Estimates for ideal, clean interfaces

Crystal	Functional	Remark	Result
fcc Pt(110)/monoclinic GaTe(20-1) junction	ML-predicted r²SCAN+rVV10	this method failed a lab check: work of separation	work of interfacial separation 1.4 J m⁻²
Im-3m Li(100) on R-3m RbYS2(0001)	ML-predicted r²SCAN+rVV10	this method failed a lab check: work of separation	work of interfacial separation 0.1 J m⁻²
cubic TaN(100)/hcp Lu(0001) junction	ML-predicted r²SCAN+rVV10	-	work of interfacial separation 3.1 J m⁻²
cubic LaCd(110)/cubic ScAl3(111) junction	ML-predicted r²SCAN+rVV10	-	work of interfacial separation 1.9 J m⁻²
cubic LaZn(110)/orthorhombic TiSi(001) junction	ML-predicted r²SCAN+rVV10	-	work of interfacial separation 2.3 J m⁻²
P21/m Pt6Si5(001) on P42/mmc PtS(110)	ML-predicted r²SCAN+rVV10	this method failed a lab check: work of separation	work of interfacial separation 2.4 J m⁻²
cubic YMg(100)/orthorhombic Bi2S3(100) junction	ML-predicted r²SCAN+rVV10	this method failed a lab check: work of separation	work of interfacial separation 3.6 J m⁻²
rhombohedral Bi(0001)/bcc W(111) junction	ML-predicted r²SCAN+rVV10	-	work of interfacial separation 2.2 J m⁻²
fcc Co(111)/body-centered tetragonal In(110) junction	ML-predicted r²SCAN+rVV10	-	work of interfacial separation 2.2 J m⁻²
orthorhombic MoP2(111)/fcc Co(110) junction	ML-predicted r²SCAN+rVV10	-	work of interfacial separation 3.6 J m⁻²
Os(0001) in contact with VC(001)	ML-predicted r²SCAN+rVV10	this method has passed no lab check, and failed one on pairs that react	work of separation (WoS) 4 J m⁻²
La(001) in contact with W2C(101)	ML-predicted r²SCAN+rVV10	this method has passed no lab check, and failed one on pairs that react	work of separation (WoS) 3.3 J m⁻²
cubic CrN(100)/orthorhombic SrSnO3(010) junction	ML-predicted r²SCAN+rVV10	-	work of interfacial separation 2.9 J m⁻²
tetragonal CoPt(100)/tetragonal MoO2(100) junction	ML-predicted r²SCAN+rVV10	-	work of interfacial separation 1.9 J m⁻²
cubic LaRh2(100)/tetragonal TiH2(101) junction	ML-predicted r²SCAN+rVV10	-	work of interfacial separation 2.6 J m⁻²
cubic Ir(100)/cubic Ge(111) junction	ML-predicted r²SCAN+rVV10	this method failed a lab check: work of separation	work of interfacial separation 3.7 J m⁻²
monoclinic CuAl(001)/tetragonal Mo2B(001) junction	ML-predicted r²SCAN+rVV10	-	work of interfacial separation 4.3 J m⁻²
hexagonal Sc5Ge3(0001)/fcc Rh(100) junction	ML-predicted r²SCAN+rVV10	-	work of interfacial separation 4.2 J m⁻²
α-Ti3AlC2(0001)/cubic Fe4N(110) junction	ML-predicted r²SCAN+rVV10	-	work of interfacial separation 4.4 J m⁻²
Fm-3m Co2MnGa(110) on R3m MoS2(0001)	ML-predicted r²SCAN+rVV10	this method failed a lab check: work of separation	work of interfacial separation 1 J m⁻²
cubic IrP3(100)/tetragonal BaMoO4(001) junction	ML-predicted r²SCAN+rVV10	-	work of interfacial separation 0.6 J m⁻²
Pnma SrHfO3(001) on R-3 CaSnO3(10-14)	ML-predicted r²SCAN+rVV10	-	work of interfacial separation 2.1 J m⁻²
Im-3m Li(100) on I4/mmm Sr2TiO4(001)	ML-predicted r²SCAN+rVV10	this method failed a lab check: work of separation	work of interfacial separation 1 J m⁻²
hexagonal TaSi2(10-11)/rhombohedral Pt2Te3(0001) junction	ML-predicted r²SCAN+rVV10	-	work of interfacial separation 1 J m⁻²
P63/mmc NiSb(10-10) on I41/amd YSi2(001)	ML-predicted r²SCAN+rVV10	-	work of interfacial separation 1.3 J m⁻²
P63/mmc Tc(0001) on P6/mmm TaB2(10-11)	ML-predicted r²SCAN+rVV10	-	work of interfacial separation 4.1 J m⁻²
hexagonal VP(10-10)/monoclinic CuAl(10-1) junction	ML-predicted r²SCAN+rVV10	-	work of interfacial separation 2.2 J m⁻²
bcc W(110)/AlB2-type ThNi2(10-10) junction	ML-predicted r²SCAN+rVV10	-	work of interfacial separation 4.6 J m⁻²
hexagonal TaB2(10-11)/orthorhombic FeAl3Si2(110) junction	ML-predicted r²SCAN+rVV10	-	work of interfacial separation 2.6 J m⁻²
WC-type MoP(10-11)/ε-GaSe(0001) junction	ML-predicted r²SCAN+rVV10	this method failed a lab check: work of separation	work of interfacial separation 0.7 J m⁻²
cubic VN(100)/δ-UO3(100) junction	ML-predicted r²SCAN+rVV10	this method failed a lab check: work of separation	work of interfacial separation 0.9 J m⁻²
tetragonal MnIr(110)/L12 VRh3(111) junction	ML-predicted r²SCAN+rVV10	-	work of interfacial separation 4.9 J m⁻²